| Compound | Symmetry | Theory | Conduction-band spin-splitting coefficient α [eV Å] |
|---|---|---|---|
| CuAlS$_4$ | P2/c, no. 13 | ML-r2SCAN+SOC | 0.0000 |
| Rb$_5$SbAuSe$_4$S$_6$ | P1, no. 1 | ML-r2SCAN+SOC | 0.1282 |
| RbSr$_2$VO$_6$ | Cm, no. 8 | ML-r2SCAN+SOC | 0.0574 |
| ZrSe$_3$ (zirconium triselenide) | P2$_1$/m, no. 11 | ML-r2SCAN+SOC | 0.0000 |
| HfO(SO4) | Pnma | ML-r2SCAN+SOC | 0.0000 |
| HInW$_2$O$_8$ | Aea2, no. 41 | ML-r2SCAN+SOC | 0.1951 |
| Cs$_2$Na$_2$B$_{10}$O$_{17}$ | C2/c, no. 15 | ML-r2SCAN+SOC | 0.0000 |
| RbTl2BSe3 | P21/m | ML-r2SCAN+SOC | 0.0000 |
| Sb$_2$AsS$_2$ | C2/m, no. 12 | ML-r2SCAN+SOC | 0.0000 |
| C16H15V3O4 | P-1 | ML-r2SCAN+SOC | 0.0000 |
| Rb$_2$SeBr$_4$I$_2$ | P$\bar{4}$3m, no. 215 | ML-r2SCAN+SOC | 0.0745 |
| Ba$_2$Al$_6$O$_{11}$ | Pnnm, no. 58 | ML-r2SCAN+SOC | 0.0000 |
| Cs$_2$TeBr$_6$ (cesium tellurium bromide) | Fm$\bar{3}$m, no. 225 | ML-r2SCAN+SOC | 0.0000 |
| Cs$_2$MgBr$_2$Cl$_2$ | I4/mmm, no. 139 | ML-r2SCAN+SOC | 0.0000 |
| LaYAgS$_3$F | P2$_1$/m, no. 11 | ML-r2SCAN+SOC | 0.0000 |
| Sr3OSeS | P21/m | ML-r2SCAN+SOC | 0.0000 |
| GeTe2 | P42/nmc | ML-r2SCAN+SOC | 0.0000 |
| K2Ag2TiSe4 | C222 | ML-r2SCAN+SOC | 0.0743 |
| SnLaAgTe2Se | Cmcm | ML-r2SCAN+SOC | 0.0000 |
| RbReF$_6$ | R$\bar{3}$m, no. 166 | ML-r2SCAN+SOC | 0.0001 |
| Rb$_3$RhO$_4$ | P$\bar{1}$, no. 2 | ML-r2SCAN+SOC | 0.0000 |
| BiNbO$_4$ (bismuth niobate) | C2/c, no. 15 | ML-r2SCAN+SOC | 0.0000 |
| Na$_2$ZnTe$_2$ | Ibam, no. 72 | ML-r2SCAN+SOC | 0.0000 |
| Ca$_3$CdCl$_8$ | R$\bar{3}$m, no. 166 | ML-r2SCAN+SOC | 0.0000 |